These calculated values have been blurred a little, so none is exact.

We report the approximate PBE0 (+/0) charge transition level above the VBM for a Mg atom occupying a Sc lattice site next to an O monovacancy in cubic Sc2O3 as 4.37 eV.
We report the approximate DFT-r2SCAN (2-/3-) charge transition level above the VBM for a Se atom occupying a S lattice site next to a Mo monovacancy in 2H-MoS2 (P63/mmc) (remark: Se_S–v_Mo(-3) may not be converged) as 1.37 eV.
For the (0/-) charge transition level above the VBM of a Cd atom occupying a Ga lattice site next to a Mn atom occupying a Ga lattice site in α-GaN, approximate DFT-HSE06 yields about 1.81 eV.
The (3-/4-) charge transition level above the VBM for a Mg atom occupying a B lattice site next to a B monovacancy in zinc blende BN (remark: Mg_B–v_B(-4) may not be converged; Mg_B–v_B can rearrange into a lower defect), according to approximate PBE0, is 5.38 eV.
Within the approximate PBE0 approximation, the (0/-) charge transition level above the VBM for a Zr atom occupying an Al lattice site next to an interstitial H atom in α-Al2O3 (R-3c) takes the value about 6.6 eV.
At the approximate DFT-r2SCAN level, the (+/0) charge transition level above the VBM for C on B's site next to O on N's site in h-BN (P63/mmc) is 1.52 eV.
Approximate DFT-HSE06 puts the (2+/+) charge transition level above the VBM for a Cl atom occupying an O lattice site next to an Al monovacancy in α-Al2O3 (remark: Cl_O–v_Al(+2) can rearrange into a lower defect; Cl_O–v_Al can rearrange into a lower defect) at about 0.9 eV.
When substitutional S next to substitutional Sn in diamond cubic Si is treated with approximate DFT-HSE06, the (2+/+) charge transition level above the VBM is about 1.02 eV.
We report the approximate PBE0 (4-/5-) charge transition level above the VBM for a W atom occupying a Hf lattice site next to an Y atom occupying a Hf lattice site in ordered Hf0.5Zr0.5O2 (Pc, ordered alloy phase) (remark: some electrons of W_Hf–Y_Hf(-4) may be the host's own; some electrons of W_Hf–Y_Hf(-5) may be the host's own; W_Hf–Y_Hf(-5) may not be converged) as about 5.87 eV.
Note on a C atom occupying an O lattice site next to an O monovacancy in alpha-Al2O3 (remark: the host may rearrange around C_O–v_O(+8); C_O–v_O(+8) may not be converged; C_O–v_O(+6) can rearrange into a lower defect; the host may rearrange around C_O–v_O(+6); C_O–v_O(+6) may not be converged): (8+/6+) charge transition level above the VBM with approximate DFT-HSE06 is about 0.50 eV.
For a system consisting of a Sc atom occupying a Ga lattice site next to a N monovacancy in wurtzite GaN, the approximate DFT-HSE06 (2+/+) charge transition level above the VBM is about 0.2 eV.
At the approximate DFT-r2SCAN level, the (+/0) charge transition level above the VBM for a C atom occupying a Si lattice site next to the O self-interstitial in alpha-quartz SiO2 is 1.09 eV.
In this work, the (2+/0) charge transition level above the VBM for a Cl atom occupying a Te lattice site next to a Cl atom occupying a Te lattice site in cubic CdTe (remark: the host may rearrange around Cl_Te–Cl_Te(0)) at the approximate DFT-HSE06 level is about 1.05 eV.
